# Values estimated by a neural network for known or invented materials (not simulated directly)

SnBi2Se4 (C2/m, #12)
functional: ML-r2SCAN+rVV10
predicted slope of the minimum direct gap vs. ln(V/V0): 2.71 eV

Co3V(SO4)6 (P1)
functional: ML-r2SCAN+U
predicted slope of the minimum direct gap vs. ln(V/V0): -0.22 eV

MnSbO4 (P2_1/c, #14)
functional: ML-r2SCAN
predicted slope of the minimum direct gap vs. ln(V/V0): 3.18 eV

Cs3PSe3 (P2_13, #198)
functional: ML-r2SCAN+rVV10
predicted slope of the minimum direct gap vs. ln(V/V0): -0.33 eV

LaFe3(NdO3)4 (P-1)
functional: ML-r2SCAN+U
remark: 4f levels left out
predicted slope of the minimum direct gap vs. ln(V/V0): 1.03 eV

MoSr3O5 (I4/mcm, #140)
functional: ML-r2SCAN
predicted slope of the minimum direct gap vs. ln(V/V0): 0.57 eV

AlCuLaSrO5 (Cm, #8)
functional: ML-r2SCAN
predicted slope of the minimum direct gap vs. ln(V/V0): -0.24 eV

Hg2GeO4 (C2/c)
functional: ML-r2SCAN
predicted slope of the minimum direct gap vs. ln(V/V0): 0.43 eV

BiPO4 (P3_121, #152)
functional: ML-r2SCAN
predicted slope of the minimum direct gap vs. ln(V/V0): -2.43 eV

SnZnAlScO6 (R3, #146)
functional: ML-r2SCAN
predicted slope of the minimum direct gap vs. ln(V/V0): -6.70 eV

La12H22CdBr2O4S2 (P-1)
functional: ML-r2SCAN+rVV10
predicted slope of the minimum direct gap vs. ln(V/V0): 0.45 eV

Ba4N2Se (Cmcm, #63)
functional: ML-r2SCAN
predicted slope of the minimum direct gap vs. ln(V/V0): 0.99 eV

K3TlSe2O8 (P-3m1, #164)
functional: ML-r2SCAN
predicted slope of the minimum direct gap vs. ln(V/V0): -0.23 eV

CaPbO3 (Pnma)
functional: ML-r2SCAN
predicted slope of the minimum direct gap vs. ln(V/V0): -4.46 eV

Zr2HfRa3O9 (P-3m1, #164)
functional: ML-r2SCAN
predicted slope of the minimum direct gap vs. ln(V/V0): -2.49 eV

FeVMoO6 (P42nm)
functional: ML-r2SCAN+U
predicted slope of the minimum direct gap vs. ln(V/V0): 2.49 eV

Ag2In2SnO6 (Cc)
functional: ML-r2SCAN
predicted slope of the minimum direct gap vs. ln(V/V0): -0.86 eV

WGa2N4 (Cc, #9)
functional: ML-r2SCAN
predicted slope of the minimum direct gap vs. ln(V/V0): -1.08 eV

Mg3Cd3Bi2Se4S5 (P-1)
functional: ML-r2SCAN+rVV10
predicted slope of the minimum direct gap vs. ln(V/V0): 0.84 eV

Sr3(SH)4S (P-3m1)
functional: ML-r2SCAN+rVV10
predicted slope of the minimum direct gap vs. ln(V/V0): 0.43 eV

LaSiTe3 (P21/m)
functional: ML-r2SCAN+rVV10
predicted slope of the minimum direct gap vs. ln(V/V0): 1.19 eV

CoO(OH) (R3m)
functional: ML-r2SCAN+U+rVV10
predicted slope of the minimum direct gap vs. ln(V/V0): -0.63 eV

Mg2AsTe (P21/c)
functional: ML-r2SCAN
predicted slope of the minimum direct gap vs. ln(V/V0): -1.84 eV

Y3LaS6 (P1, #1)
functional: ML-r2SCAN
predicted slope of the minimum direct gap vs. ln(V/V0): 2.56 eV

LiYS2 (P3m1, #156)
functional: ML-r2SCAN
predicted slope of the minimum direct gap vs. ln(V/V0): 0.85 eV

CdHgNF (Fd-3m)
functional: ML-r2SCAN
predicted slope of the minimum direct gap vs. ln(V/V0): -2.72 eV

Sn7Cu7Fe7CrO30 (P-1, #2)
functional: ML-r2SCAN+U
predicted slope of the minimum direct gap vs. ln(V/V0): -2.04 eV

SrSe (Fm-3m, #225)
functional: ML-r2SCAN+rVV10
predicted slope of the minimum direct gap vs. ln(V/V0): 1.34 eV

Ge14H9LaF2O10 (P-1)
functional: ML-r2SCAN+rVV10
predicted slope of the minimum direct gap vs. ln(V/V0): 2.20 eV

Bi3Ga3CdBaO14 (P2_1/c, #14)
functional: ML-r2SCAN
predicted slope of the minimum direct gap vs. ln(V/V0): -4.87 eV

Al2CoSb3 (P1, #1)
functional: ML-r2SCAN
predicted slope of the minimum direct gap vs. ln(V/V0): -0.15 eV

Ca3SeO6 (C2/m)
functional: ML-r2SCAN
predicted slope of the minimum direct gap vs. ln(V/V0): -7.14 eV